Please note that all values here are machine-learned estimates of the indicated method's results, not actual calculations or measurements. Some random noise has been added.

The entry for an overlayer of Pt(001) on ZrO2(001) (tetragonal zirconia type) with an amount of O equivalent to 1.12 ML at the buried interface (remark: not checked against measurements) records the surrogate DFT-r2SCAN relaxed work of separation as 0.31 J/m2.
We consider Al-ended 211 MAX-type Ti2AlC(0001) coated with Ag(111), with S at 12.4 atoms per nm² at the boundary (remark: this method has passed no lab check, and failed one on pairs that react), for which the surrogate r²SCAN+rVV10 relaxed separation work (lower of the values for leaving the impurity on the film or on the substrate) is about 1.0 J/m2.
With exchange and correlation described by surrogate r²SCAN+rVV10, the relaxed interfacial work of separation for W(110) in contact with TaN-ended ε-Fe2N-type Ta2N(10-11) across an interface containing 4.2 atoms/nm² of C (remark: this method has passed no lab check, and failed one on pairs that react) is 3.6 J/m2.
Using surrogate DFT-r2SCAN, we find that the interfacial work of separation (both surfaces relaxed, impurity retained by the one that binds it more strongly) for the Cr(110)/anti-CdI2-type Ta2C(01-11) interface with Mg at a dose of 9.2e14 cm^-2 (remark: not checked against measurements) is about 2.3 J/m2.
The surrogate r²SCAN+rVV10 number for the impurity-modified work of separation of the Nb(110)-on-TiAl-ended antiperovskite-type Ti3AlC(111) interface carrying Cr at 0.96 monolayer coverage (remark: this method has passed no lab check, and failed one on pairs that react) is 4.6 J/m2.
If you need the interfacial work of separation (both surfaces relaxed, impurity retained by the one that binds it more strongly) for Ni(111) on rutile-type RuO2(100) with 3/4 ML of Cr where the two meet (remark: not checked against measurements), surrogate DFT-r2SCAN gives 3.9 J/m2.
Our surrogate r²SCAN+rVV10 estimate of the relaxed separation energy per unit area for Au(001) on lithium metasilicate-type Li2SiO3(100) with H at 0.83 monolayer coverage where the two meet (remark: this method failed a lab check: a work of adhesion's change between two substrates) is about 0.5 J/m2.
In surrogate r²SCAN+rVV10, the relaxed separation work (lower of the values for leaving the impurity on the film or on the substrate) associated with the NiAl(110)/aluminium diboride-type YB2(10-11) boundary decorated with B at 0.56 monolayer coverage (remark: this method has passed no lab check, and failed one on pairs that react) is 2.4 J/m2.
The surrogate DFT-r2SCAN number for the relaxed interfacial work of separation of a layer of Ir(111) on a substrate of B-ended aluminium diboride-type VB2(0001) with 9.3 atoms of Al per square nanometre sandwiched between them (remark: not checked against measurements) is 2.97 J/m2.
For the relaxed adhesion energy (work per area to split the interface, minimized over which surface keeps the impurity) of an overlayer of TiN(001) on Ti-ended 211 MAX-type Ti2AlC(0001) with an amount of S equivalent to 1/4 ML at the buried interface (remark: not checked against measurements), surrogate DFT-r2SCAN yields about 0.46 J/m2.
With surrogate r²SCAN+rVV10, the relaxed interfacial work of separation for a layer of Cr(110) on a substrate of α-MoB-type WB(112) with B at 13.0 atoms per nm² sandwiched between them (remark: this method has passed no lab check, and failed one on pairs that react) is 3.2 J/m2.
Result for bixbyite-type Y2O3(110) coated with TiN(001), with H at a coverage of 1/4 ML at the boundary (remark: this method failed a lab check: a work of adhesion's change between two substrates), surrogate r²SCAN+rVV10 level, impurity-modified work of separation: 1.2 J/m2.
Our surrogate r²SCAN+rVV10 estimate of the relaxed work of adhesion for Ag(001) bonded to TaN(10-10) (tungsten carbide type) with a sheet density of 1.3e15 Cr atoms per cm² in between (remark: this method has passed no lab check, and failed one on pairs that react) is 3.4 J/m2.
